Approximate values: calculated results with some random noise added.

When the N(B)–Al(B) pair in h-BN (remark: some electrons of Al_B–N_B(-2) may be the host's own; the host may rearrange around Al_B–N_B(-2); some electrons of Al_B(-2) may be the host's own; the host may rearrange around N_B(-1)) is treated with approximate DFT-HSE06, the binding energy (positive if they attract) (Fermi level at the conduction band's bottom) is about 0.7 eV.
Approximate DFT-HSE06 binding energy (positive if they attract) (Fermi level at the conduction band's bottom) for Y on Hf's site next to Zr on Hf's site in HfO2 (Pca21): about -0.75 eV.
According to approximate PBE0, the binding energy (positive if they attract) (B_Al(+1) + Mg_Al(0) → B_Al–Mg_Al(+1)) for the Mg(Al)–B(Al) pair in w-AlN equals 0.15 eV.
The short answer is that the approximate PBE0 binding energy (positive if they attract) (v_Be(-2) + H_i(-1) → v_Be–H_i(-3)) for the H(i)–V(Be) pair in wurtzite BeO is about -0.84 eV.
The approximate DFT-HSE06 result for the binding energy (positive if they attract) (C_O(+2) + C_O(+2) → C_O–C_O(+4)) of C on O's site next to C on O's site in HfZrO4 (Pc, an ordered alloy) (remark: a level of C_O–C_O may be missing) is about 3.68 eV.
For Hf on In's site next to a vacancy of Ga in InGaZnO4 (P2/m, an ordered alloy) (remark: Hf_In–v_Ga can rearrange into a lower defect; v_Ga can rearrange into a lower defect), approximate DFT-r2SCAN gives the binding energy (positive if they attract) (Hf_In(+1) + v_Ga(-3) → Hf_In–v_Ga(-2)) as 1.44 eV.
For the binding energy (positive if they attract) (O_i(-2) + O_i(-2) → O_i–O_i(-4)) of the O(i)–O(i) pair in monoclinic ZrO2 (P21/c), approximate PBE0 yields about -0.4 eV.
For the binding energy (positive if they attract) (Fermi level at mid-gap) for the H(i)–H(i) pair in rutile GeO2 (P42/mnm), the approximate DFT-HSE06 value is about -0.33 eV.
For La on Hf's site next to Y on Zr's site in HfZrO4 (Pc, an ordered alloy) (remark: the host may rearrange around La_Hf–Y_Zr(+2); the host may rearrange around La_Hf(+1); the host may rearrange around Y_Zr(+1)), the binding energy (positive if they attract) (La_Hf(+1) + Y_Zr(+1) → La_Hf–Y_Zr(+2)) expected from approximate DFT-r2SCAN is about 0.40 eV.
For the binding energy (positive if they attract) (S_Si(+1) + O_i(0) → S_Si–O_i(+1)) of S on Si's site next to interstitial O in diamond cubic Si (Fd-3m), approximate DFT-HSE06 yields about 0.41 eV.
Question: For the Zn(Al)–Si(Al) pair in corundum (Al2O3), what is the binding energy (positive if they attract) (Si_Al(+1) + Zn_Al(+1) → Si_Al–Zn_Al(+2)) in approximate DFT-r2SCAN? Answer: about -0.39 eV.
